Calculated results with some random noise added

With approximate HSE06, we obtain for an interstitial F atom adjacent to a single C atom replacing O in α-quartz SiO2 (remark: C_O–F_i can rearrange into a lower defect) a 0/-1 thermodynamic level (from VBM) of 5.55 eV.